Compound, Symmetry, Functional, Interband ε2 averaged over 800–2500 nm
Ti₂Os₃Al, Pnnm, ML-r²SCAN, 14.0
Tm2AlTe3, Fmmm, ML-r²SCAN, 11.6
YV15PdAu7, C2/m, ML-r²SCAN, 50.3
Lu3Ti2TaN6, P2/c, ML-r²SCAN, 22.1
BaAuIn₆, Pmm2, ML-r²SCAN, 48.5
Ru4CuGa5, P4/mmm, ML-r²SCAN, 22.8
Ca₂V₆InSn₃Au₁₂, P2₁/m, ML-r²SCAN, 40.2
AgHf₄Se₈, R3̄m, ML-r2SCAN+rVV10, 0.1
Ba12Sr3Ca9Mg2In6Pd6, P1, ML-r²SCAN, 31.4
Pd6InSb, P4/mmm, ML-r²SCAN, 48.8
Mn₂WGe, Fm3̄m, ML-r²SCAN, 19.4
Y₃Ba₄, I4/mmm, ML-r2SCAN+rVV10, 27.5
NdNi2Mo2C, I4/mmm, ML-r²SCAN, 38.9
La3Mn4Bi2Sb2, P-3m1, ML-r²SCAN, 12.6
La4Y4Al3GaRh8, C2/m, ML-r²SCAN, 37.6
Sc₈IrIn₂, Immm, ML-r²SCAN, 29.4
CaLa₂Ag₂Ga₇, R3̄m, ML-r²SCAN, 41.7
Sr2PtB10, Pbam, ML-r²SCAN, 4.1
ScPd₂Al, Fm3̄m, ML-r²SCAN, 25.9
Sc₁₈Ag₃SnSe₁₁S₁₂, P6̄m2, ML-r2SCAN+rVV10, 10.4
Au8Mg3, C2/m, ML-r²SCAN, 38.7
AlCo4In, F-43m, ML-r²SCAN, 33.9
CrPdSi₂, Pmc2₁, ML-r²SCAN, 23.6
YCu₂Zn₅, Immm, ML-r²SCAN, 46.2
Zn₂AuB, P6₃/mmc, ML-r²SCAN, 24.9
Sr4YCu3O9, Pm-3n, ML-r²SCAN, 1.5
MnPt6Pu, P4/mmm, ML-r²SCAN, 38.2
Ba₄P₂N, I4/mmm, ML-r2SCAN+rVV10, 3.4
Pd₂TiSb, P4/mmm, ML-r²SCAN, 30.5
Sr₄LaZn₅, P4/mmm, ML-r²SCAN, 31.7
Zr₄Nb₂Co₂Ge₇, P4mm, ML-r²SCAN, 38.4
Sr₃Ge₂, P4/mbm, ML-r²SCAN, 11.5